Estimates, from a fitted model

For each compound: ML-estimated band gap [eV]; ML-estimated volume per atom [Å³]
CsPb2Cl0.66Br4.34 is 3.7, 33.6
lanthanum magnesium phosphide (LaMg<sub>3</sub>P<sub>3</sub>) is 1.1, 22.6
PdSe<sub>1.99</sub>S<sub>0.01</sub> is 0.56, 21.2
Rb<sub>3</sub>Y(OH)<sub>6</sub> is 5.3, 13.56
barium strontium phosphide (Ba<sub>0.9</sub>Sr<sub>0.1</sub>P<sub>2</sub>) is 1.2, 26.7
Cu<sub>2.01</sub>Zn<sub>1.03</sub>Sn<sub>0.98</sub>S<sub>0.4</sub>Se<sub>3.6</sub> is 1.1, 22.7
Rb<sub>0.16</sub>Cs<sub>1.84</sub>KGdF<sub>6</sub> is 8.4, 21.3
CsBiSBr<sub>2</sub> is 1.6, 35.5
TmPO<sub>3</sub> is 5.6, 13.39
Y<sub>4</sub>P<sub>3</sub>O<sub>4</sub> is 1.1, 16.77
gallium iron oxide (Ga<sub>0.2</sub>Fe<sub>1.8</sub>O<sub>3</sub>) is 2.3, 10.26
Cd0.9Be0.1Sb is 0.57, 28.3
Sr<sub>3</sub>CaAl<sub>0.05</sub>Rh<sub>0.95</sub>O<sub>6</sub> (R-3c) is 1.1, 14.04
gallium indium aluminum sulfide (Ga<sub>0.958</sub>In<sub>0.0276</sub>Al<sub>0.0118</sub>S<sub>1.0026</sub>) is 2.5, 21.9
Ag<sub>4</sub>ZnSi<sub>2</sub>S<sub>7</sub> is 2.8, 20.7
MgGa2Te4 is 1.8, 31.2
nickel tungsten lead oxide (Ni<sub>9</sub>W<sub>5</sub>Pb<sub>6</sub>O<sub>30</sub>) is 2.5, 12.08
Sr3Al2P4 is 2.0, 24.9
Ca4.92Eu0.08Sb4 is 0.8, 30.3
calcium terbium nickel oxide (CaTb<sub>2</sub>NiO<sub>5</sub>) is 2.6, 12.62
yttrium holmium molybdenum oxide (YHoMo<sub>2</sub>O<sub>9</sub>) is 3.4, 14.09
indium gallium copper telluride (In<sub>0.2</sub>Ga<sub>3.8</sub>Cu<sub>2</sub>Te<sub>7</sub>) is 1.1, 28.3
yttrium strontium gallium oxide (Y<sub>2.85</sub>Sr<sub>0.15</sub>GaO<sub>6</sub>) is 5.5, 13.55
CsGe<sub>2</sub>N<sub>3</sub> (Cmc2<sub>1</sub>) is 3.3, 15.47